Q: What does ML-r2SCAN give for CuPd(SO4)2 [C2/m, monoclinic]?
A: The average LTC at 300 K excluding isotope scattering, from r2SCAN Boltzmann transport calculations is 2.35 W/mK.

Q: What does ML-r2SCAN give for OsAs2 [Pnnm, orthorhombic] (at T = 300 K)?
A: The κL (isotopically pure) is 34 W/mK.